These calculated values have been blurred a little, so none is exact

approximate hybrid DFT (HSE06) run on o-HfO2 (space group Pca2_1), O_i–F_O center (remark: the host may rearrange around F_O–O_i(-3)) finished: pair binding energy (EF at the CBM, isolated defects minus complex) = 1.31 eV